Estimated by a model fitted to DFT

| compound | space group | system | method | migration barrier [eV] |
|---|---|---|---|---|
| cubic aluminium arsenide | #216 | interstitial zirconium diffusion, zinc-blende, charge state 0 | ML-DFT (r2SCAN) | 1.95 |
| SiC | P63mc | Au migration by the vacancy mechanism, 4H, on Si's site, paired with a vacancy of Si, charge -1 | ML-predicted hybrid DFT (HSE06) | 4.59 |
| NiSi2 | Fm-3m | O migration by the vacancy mechanism, fluorite-type, on Ni's site, paired with a vacancy of Ni | ML-DFT (r2SCAN) | 2.94 |
| CdTe | F-43m | W migration by the vacancy mechanism, zinc-blende, on Cd's site, paired with a vacancy of Cd, charge -3 | surrogate DFT (r2SCAN) | 1.52 |
| cubic gallium(III) antimonide | #216 | interstitial gold diffusion, zinc-blende, charge state -1 | estimated hybrid DFT (HSE06) | 0.68 |
| cubic germanium | #227 | germanium-vacancy-assisted migration of germanium-site barium, diamond-cubic, charge state +2 | surrogate hybrid DFT (HSE06) | 2.16 |
| cubic calcium difluoride | #225 | interstitial silicon diffusion, fluorite-type, charge state 0 | surrogate DFT (r2SCAN) | 0.89 |
| tetragonal zirconium(IV) oxide | #137 | oxygen-vacancy-assisted migration of oxygen-site nitrogen, tetragonal, charge state +1 | ML-estimated hybrid DFT (HSE06) | 1.15 |
| tetragonal germanium(IV) oxide | #136 | oxygen-vacancy-assisted migration of oxygen-site iodine, rutile, charge state +3 | ML-DFT (r2SCAN) | 2.85 |
| tetragonal titanium(IV) oxide | #136 | interstitial molybdenum diffusion, rutile, charge state +3 | ML-DFT (r2SCAN) | 1.79 |
| WS2 | P63/mmc | Br migration by the interstitial mechanism, bulk 2H, charge +1 | ML-predicted DFT (r2SCAN) | 0.71 |
| rhombohedral lithium metatantalate | #161 | interstitial bromine diffusion, rhombohedral, charge state +1 | ML-estimated DFT (r2SCAN) | 1.15 |
| cubic diindium trioxide | #206 | indium-vacancy-assisted migration of indium-site tantalum, bixbyite, charge state -2 | ML-estimated DFT (r2SCAN) | 2.87 |
| cubic zinc monoselenide | #216 | interstitial tantalum diffusion, zinc-blende, charge state +1 | ML-predicted DFT (r2SCAN) | 1.18 |
| monoclinic ordered Hf0.5Zr0.5O2 | #7 | interstitial rhenium diffusion, ordered ferroelectric, charge state +3 | surrogate DFT (r2SCAN) | 2.46 |
| cubic magnesium monoxide | #225 | interstitial nitrogen diffusion, rock-salt, charge state +3 | ML-predicted DFT (r2SCAN) | 1.25 |
| rhombohedral lanthanum aluminium oxide | #167 | interstitial gold diffusion, rhombohedral, charge state +1 | ML-estimated hybrid DFT (HSE06) | 1.12 |
| Al2O3 | C2/m | Si migration by the interstitial mechanism, θ-phase, charge -2 | ML-predicted DFT (r2SCAN) | 0.86 |
| cubic yttrium sesquioxide | #206 | interstitial sulfur diffusion, bixbyite, charge state 0 | surrogate DFT (r2SCAN) | 1.26 |
| ZnS | F-43m | Ga migration by the interstitial mechanism, zinc-blende, charge +1 | estimated DFT (r2SCAN) | 0.94 |
| hexagonal beryllium monoxide | #186 | beryllium-vacancy-assisted migration of beryllium-site zirconium, wurtzite, charge state 0 | surrogate hybrid DFT (HSE06) | 2.49 |
| Si2N2O | Cmc21 | Pd migration by the interstitial mechanism, orthorhombic, charge +2 | surrogate DFT (r2SCAN) | 0.55 |
| cubic titanium(III) nitride | #225 | nitrogen-vacancy-assisted migration of nitrogen-site tungsten, rock-salt | ML-DFT (r2SCAN) | 3.87 |
| cubic boron monoarsenide | #216 | interstitial vanadium diffusion, zinc-blende, charge state 0 | estimated hybrid DFT (HSE06) | 2.53 |
| tetragonal tin(II) oxide | #129 | interstitial carbon diffusion, tetragonal, charge state +2 | ML-hybrid DFT (HSE06) | 1.16 |
| orthorhombic nickel monosilicide | #62 | nickel-vacancy-assisted migration of nickel-site oxygen, orthorhombic | ML-DFT (r2SCAN) | 2.11 |
| hexagonal zinc monoxide | #186 | interstitial molybdenum diffusion, wurtzite, charge state +2 | estimated hybrid DFT (HSE06) | 0.98 |
| cubic carbon | #227 | interstitial silver diffusion, diamond-cubic, charge state +1 | estimated DFT (r2SCAN) | 2.5 |
| monoclinic gallium sesquioxide | #12 | interstitial tungsten diffusion, β-phase, charge state +4 | ML-DFT (r2SCAN) | 1.45 |
| AlN | P63mc | Br migration by the interstitial mechanism, wurtzite, charge +3 | surrogate DFT (r2SCAN) | 1.99 |
| rhombohedral yttrium oxide fluoride | #166 | interstitial silicon diffusion, rhombohedral, charge state +4 | estimated DFT (r2SCAN) | 2.22 |
| monoclinic indium gallium zinc oxide | #10 | interstitial cobalt diffusion, ordered crystalline, charge state +1 | estimated DFT (r2SCAN) | 0.57 |